Machine-learning estimates, not calculations

## zinc-blende InP (F-43m), interstitial N next to interstitial vanadium (V, which isn't a vacancy)
ML-HSE06 hybrid DFT results
binding energy (positive if they attract) (N_i(0) + vanadium_i(+2) → N_i–vanadium_i(+2)): 1.56 eV

## hexagonal La2O3 (P-3m1), Te on O's site next to interstitial Fe
surrogate HSE06 hybrid DFT results
binding energy (positive if they attract) (between neutral defects): 0.52 eV

## m-O2Zr, Li–Sn defect pair (Li(i)–Sn(Zr))
estimated HSE06 hybrid DFT results
binding energy (positive if they attract) (Fermi level at the conduction band's bottom): 0.42 eV

## GaN, Na–Cd defect pair (NaGa–CdGa)
ML-predicted HSE06 hybrid DFT results
binding energy (positive if they attract) (Fermi level at the valence band's top): 0.58 eV

## α-quartz SiO2 (P3221), interstitial F next to interstitial vanadium (V, which isn't a vacancy)
estimated HSE06 hybrid DFT results
binding energy (positive if they attract) (F_i(-1) + vanadium_i(-1) → F_i–vanadium_i(-2)): -0.32 eV

## zinc-blende GeSi, O–As defect pair (OSi–AsSi), an ordered alloy
ML-HSE06 hybrid DFT results
binding energy (positive if they attract) (As_Si(+1) + O_Si(-1) → As_Si–O_Si(0)): 0.61 eV

## wurtzite ZnO (P63mc), As on Zn's site next to Cd on Zn's site
ML-HSE06 hybrid DFT results
binding energy (positive if they attract) (As_Zn(+2) + Cd_Zn(0) → As_Zn–Cd_Zn(+2)): 0.19 eV

## 4H-SiC (P63mc), O on Si's site next to Sn on C's site
ML-predicted HSE06 hybrid DFT results
binding energy (positive if they attract) (between neutral defects): 2.62 eV

## cubic diamond (C), Fe–vacancy defect pair (Fe(i)–V(C))
ML-HSE06 hybrid DFT results
binding energy (positive if they attract) (v_C(0) + Fe_i(+1) → v_C–Fe_i(+1)): 5.88 eV

## alpha-Al2O3 (R-3c), Ge on Al's site next to Li on Al's site
ML-estimated HSE06 hybrid DFT results
binding energy (positive if they attract) (Ge_Al(-1) + Li_Al(-2) → Ge_Al–Li_Al(-3)): -0.65 eV

## Ge, Mn–Ga defect pair (Mn(i)–Ga(Ge))
ML-HSE06 hybrid DFT results
binding energy (positive if they attract) (Fermi level at the conduction band's bottom): 0.38 eV

## h-BN, H–Ti defect pair (H(i)–Ti(B))
estimated HSE06 hybrid DFT results
binding energy (positive if they attract) (between neutral defects): 3.4 eV

## monoclinic HfO2 (P21/c), Nb–Mo defect pair (NbHf–MoHf)
surrogate HSE06 hybrid DFT results
binding energy (positive if they attract) (Mo_Hf(+1) + Nb_Hf(+1) → Mo_Hf–Nb_Hf(+2)): -0.16 eV

## Si, Mn–In defect pair (MnSi–InSi)
ML-HSE06 hybrid DFT results
binding energy (positive if they attract) (In_Si(0) + Mn_Si(+1) → In_Si–Mn_Si(+1)): 0.82 eV

## GaP, Ta–Cl defect pair (TaGa–ClP)
ML-estimated HSE06 hybrid DFT results
binding energy (positive if they attract) (Cl_P(+2) + Ta_Ga(0) → Cl_P–Ta_Ga(+2)): 0.7 eV

## AlN, Li–Fe defect pair (LiAl–FeAl)
ML-HSE06 hybrid DFT results
binding energy (positive if they attract) (between neutral defects): 0.4 eV

## GaInO4Zn (P2/m), Ti–Si defect pair (TiZn–SiO), an ordered alloy
ML-predicted HSE06 hybrid DFT results
binding energy (positive if they attract) (between neutral defects): 2.94 eV

## MgO, Ga–Cd defect pair (GaMg–CdMg)
ML-estimated HSE06 hybrid DFT results
binding energy (positive if they attract) (Cd_Mg(+1) + Ga_Mg(+1) → Cd_Mg–Ga_Mg(+2)): -0.32 eV

## Cu2O (Pn-3m), Sb–S defect pair (SbCu–SO)
surrogate HSE06 hybrid DFT results
binding energy (positive if they attract) (S_O(0) + Sb_Cu(0) → S_O–Sb_Cu(0)): 0.02 eV

## HfO4Zr (Pc), Zn–Mg defect pair (ZnHf–MgHf), an ordered alloy
ML-estimated HSE06 hybrid DFT results
binding energy (positive if they attract) (Fermi level at mid-gap): -0.45 eV

## cubic BAs (F-43m), Al on B's site next to a vacancy of B
ML-predicted HSE06 hybrid DFT results
binding energy (positive if they attract) (Al_B(0) + v_B(0) → Al_B–v_B(0)): 0.44 eV

## β-Ga2O3 (C2/m), Ca on Ga's site next to Sb on Ga's site
ML-HSE06 hybrid DFT results
binding energy (positive if they attract) (Ca_Ga(-1) + Sb_Ga(0) → Ca_Ga–Sb_Ga(-1)): 0.13 eV

## wurtzite BeO (P63mc), vacancy–Hf defect pair (VBe–HfBe)
surrogate HSE06 hybrid DFT results
binding energy (positive if they attract) (Hf_Be(+2) + v_Be(-1) → Hf_Be–v_Be(+1)): 2.13 eV

## bixbyite In2O3 (Ia-3), Be on In's site next to interstitial N
ML-HSE06 hybrid DFT results
binding energy (positive if they attract) (Fermi level at mid-gap): 2.26 eV

## 2H-Se2W, Cr–I defect pair (Cr(i)–I(Se))
estimated HSE06 hybrid DFT results
binding energy (positive if they attract) (Fermi level at the conduction band's bottom): 0.43 eV

## cubic O3Sc2, W–As defect pair (WSc–AsSc)
surrogate HSE06 hybrid DFT results
binding energy (positive if they attract) (between neutral defects): 0.98 eV

## tetragonal SrTiO3 (I4/mcm), B on Sr's site next to interstitial Cl
ML-HSE06 hybrid DFT results
binding energy (positive if they attract) (B_Sr(+1) + Cl_i(-1) → B_Sr–Cl_i(0)): 1.07 eV

## CdTe, Li–I defect pair (Li(i)–I(Te))
ML-HSE06 hybrid DFT results
binding energy (positive if they attract) (Fermi level at mid-gap): -0.3 eV

## rhombohedral AlLaO3 (R-3c), Y–Ge defect pair (YAl–GeLa)
estimated HSE06 hybrid DFT results
binding energy (positive if they attract) (Ge_La(-3) + Y_Al(0) → Ge_La–Y_Al(-3)): 0.52 eV

## N2OSi2 (Cmc21), O–Na defect pair (ON–NaSi)
surrogate HSE06 hybrid DFT results
binding energy (positive if they attract) (Na_Si(-1) + O_N(+1) → Na_Si–O_N(0)): 2.78 eV

## beta-N4Si3, H–Be defect pair (H(i)–Be(Si))
estimated HSE06 hybrid DFT results
binding energy (positive if they attract) (Be_Si(-2) + H_i(-1) → Be_Si–H_i(-3)): -0.92 eV

## anatase O2Ti, Fe–Mg defect pair (Fe(i)–Mg(Ti))
surrogate HSE06 hybrid DFT results
binding energy (positive if they attract) (Mg_Ti(0) + Fe_i(+3) → Mg_Ti–Fe_i(+3)): 0.48 eV